Surrogate-model predictions

{"compound": "Ta₄AlC₃ (0001) on MnPt (101)", "method": "ML-estimated r2SCAN+rVV10", "work of separation [J/m²]": 4.4}
{"compound": "Ni₂Ge (101) on SrGa₄ (101)", "method": "ML-estimated r2SCAN+rVV10", "work of separation [J/m²]": 2.7}
{"compound": "Ru₄Si₃ (001) on FeAs₂ (010)", "method": "ML-estimated r2SCAN+rVV10", "remark": "this method failed a lab check: work of separation", "work of separation [J/m²]": 2.7}
{"compound": "VFeSb (100) on PdS₂ (001)", "method": "ML-estimated r2SCAN+rVV10", "work of separation [J/m²]": 1.5}